Compound  Space group  Theory  Elastic stiffness C66 [GPa]
In$_{2}$Sn$_{3}$Te$_{6}$N$_{8}$  I4/m, tetragonal  ML-r2SCAN+rVV10  27
Cu4Pd3Al  Immm  ML-DFT (r2SCAN)  89
Mn$_{2}$CuBAsRh$_{5}$  Pmma, orthorhombic  ML-DFT (r2SCAN)  80
Nb$_{2}$PtSe$_{2}$S$_{4}$  C2/m, monoclinic  ML-r2SCAN+rVV10  11